Machine-learning estimates, not calculations

bixbyite In2O3, complex of a hafnium-for-indium substitution and a calcium-for-indium substitution by surrogate HSE06 hybrid DFT (remark: shallow levels aren't counted) → transition level above valence band (+1/0) 0.32 eV
diamond-cubic Ge [Fd-3m], complex of a nickel interstitial defect and substitutional sulfur by ML-predicted HSE06 hybrid DFT → binding energy (positive if they attract) (between neutral defects) 0.46 eV
rhombohedral LaAlO3 [R-3c], B on Al's site next to Br on O's site by surrogate HSE06 hybrid DFT (remark: shallow levels aren't counted) → transition level above valence band (+1/-1) 5.26 eV
ZB InP, complex of a sodium interstitial defect and a fluorine interstitial defect by ML-HSE06 hybrid DFT → binding energy (positive if they attract) (Fermi level at mid-gap) 0.55 eV
β-Ga2O3, complex of a tellurium-for-oxygen substitution and a phosphorus-for-gallium substitution by ML-HSE06 hybrid DFT → binding energy (positive if they attract) (P_Ga(0) + Te_O(0) → P_Ga–Te_O(0)) 0.75 eV
monoclinic HfO2 [P21/c], interstitial Li next to interstitial Mn by ML-HSE06 hybrid DFT (remark: shallow levels aren't counted) → transition level above valence band (0/-1) 5.45 eV
α-Al2O3, complex of a sodium interstitial defect and a zirconium-for-aluminum substitution by ML-HSE06 hybrid DFT → binding energy (positive if they attract) (between neutral defects) 1.89 eV
cubic Y2O3, complex of a chlorine interstitial defect and a carbon-for-oxygen substitution by ML-HSE06 hybrid DFT (remark: shallow levels aren't counted) → transition level below conduction band (+1/0) 2.32 eV
rutile (TiO2), complex of a potassium interstitial defect and a chromium interstitial defect by estimated HSE06 hybrid DFT → binding energy (positive if they attract) (Cr_i(+3) + K_i(+1) → Cr_i–K_i(+4)) -0.04 eV
C [Fd-3m], complex of a vanadium interstitial defect and a nitrogen interstitial defect by surrogate HSE06 hybrid DFT (remark: shallow levels aren't counted) → transition level above valence band (+2/+1) 0.63 eV
wurtzite AlN [P63mc], W on Al's site next to Zr on Al's site by ML-estimated HSE06 hybrid DFT (remark: shallow levels aren't counted) → transition level above valence band (+2/+1) 3.23 eV
2H-WS2, complex of a lithium interstitial defect and a niobium-for-tungsten substitution by estimated HSE06 hybrid DFT → binding energy (positive if they attract) (Fermi level at mid-gap) 0.46 eV
c-BN, complex of a hydrogen interstitial defect and a tungsten-for-boron substitution by ML-HSE06 hybrid DFT → binding energy (positive if they attract) (W_B(+3) + H_i(+1) → W_B–H_i(+4)) -1.45 eV
zincblende GaP, Mn_i migration, net charge 0 by surrogate r2SCAN meta-GGA → migration barrier 0.54 eV
hexagonal GaN, complex of a zinc-for-gallium substitution and a silicon-for-nitrogen substitution by ML-HSE06 hybrid DFT (remark: shallow levels aren't counted) → transition level above valence band (+2/0) 1.09 eV
InGaZnO4 [P2/m], Y on In's site next to a vacancy of In, an ordered alloy by surrogate HSE06 hybrid DFT → binding energy (positive if they attract) (Y_In(0) + v_In(-2) → Y_In–v_In(-2)) 0.23 eV